Approximate values: calculated results with some random noise added.

Approximate HSE metastable (3-/4-) level relative to the valence band maximum for P on Si's site next to P on Si's site in HfSiO4 (I41/amd) (remark: some electrons of P_Si–P_Si(-4) may be the host's own; P_Si–P_Si(-4) may not be converged): 5.9 eV.
Evaluating the (2+/+) level relative to the valence band maximum for a defect pair of a Ca-for-Al substitution and a N vacancy in aluminium nitride with approximate PBE0 gives about 1.72 eV.
Property: migration barrier for 3D diffusion; system: interstitial Pd diffusion in dicopper oxide (Pn-3m, cuprite, q=0); approximate r²SCAN value: about 0.78 eV.
Evaluating the binding energy of the complex for (Si_N-Si_N)^× from Si_N′ + Si_N^• (positive if bound) for a defect pair of Si on the N site and Si on the N site in beta-trisilicon tetranitride with approximate r²SCAN gives 3.9 eV.
We consider a defect pair of a Cu-for-Zn substitution and a Li-for-Zn substitution in zinc(II) oxide (remark: a level of Li_Zn(0) may be missing; Li_Zn probably holds its hole too weakly here), for which the approximate HSE binding energy of the complex for neutral defects (positive if bound) is about 0.79 eV.
Within the approximate r²SCAN+rVV10 approximation, the work of interfacial separation for cubic Cr3Si(111)/monoclinic CaGa4O7(100) (remark: this method failed a lab check: work of separation) takes the value about 2.64 J m⁻².
Q: What is the approximate HSE binding energy of the complex for Fermi level at the host's own trapped hole's level (positive if bound) for a defect pair of a F-for-O substitution and a Ti vacancy in rutile (titania) (remark: sensitive to the host's soft mode; F_O–v_Ti(+2) can rearrange into a lower defect; the host may rearrange around F_O–v_Ti(+2); a lower state of F_O–v_Ti(+2) may be missing; F_O–v_Ti can rearrange into a lower defect; the host may rearrange around v_Ti(0))? A: 0.6 eV.
Applied to tetragonal MoSi2(101)/monoclinic HgCdO2(11-1) (remark: this method failed a lab check: a barrier's change between two metals on one substrate), approximate r²SCAN+rVV10 with HSE06 band edges gives the φ_Bn as -0.25 eV.
Turning to a defect pair of a Zn-for-Ga substitution and the Li interstitial in gallium(III) arsenide, the approximate HSE binding energy of the complex for neutral defects (positive if bound) amounts to about 1.11 eV.
In this work, the change in the band discontinuities (GaAs minus germanium) for Si_Ge at the GaAs/Ge(110) heterointerface (1.46×10¹⁴ per cm²) at the approximate r²SCAN level is about -0.04 eV.
Evaluating the work of interfacial separation for P-3m1 PtSe2(0001) on P42/mnm TiO2(110) (remark: this method failed a lab check: work of separation) with approximate r²SCAN+rVV10 gives about 0.16 J m⁻².
Using approximate HSE, we find that the binding energy of the complex for p-type limit, E_F = E_v (positive if bound) for a defect pair of a substitutional Ge dopant and a substitutional Mg dopant in cubic diamond (carbon) is about 2.0 eV.
The binding energy of the complex for neutral defects (positive if bound) for Ga on Cd's site next to In on Cd's site in zinc-blende CdTe (F-43m), according to approximate HSE, is about -0.54 eV.
In the case of a defect pair of a N-for-O substitution and a Sb-for-Sn substitution in rutile stannic oxide (P42/mnm), the metastable (5+/4+) level relative to the valence band maximum from approximate HSE is about 0.18 eV.
Entry for trigonal SiO2(01-11)/hexagonal BN(0001): approximate r²SCAN+rVV10 work of interfacial separation = about 0.28 J m⁻².
The value we adopt for the approximate PBE0 binding energy of the complex for (Ga_Ge-Sb_Ge)^× from Ga_Ge′ + Sb_Ge^• (positive if bound) of a defect pair of a Ga-for-Ge substitution and a Sb-for-Ge substitution in rutile germanium oxide (P42/mnm) is 0.1 eV.
System: PtSSe on In2Se3-oct; functional: approximate r²SCAN+rVV10 with HSE06 band edges; E_c(PtSSe) - E_c(In2Se3-oct): about 1.12 eV.
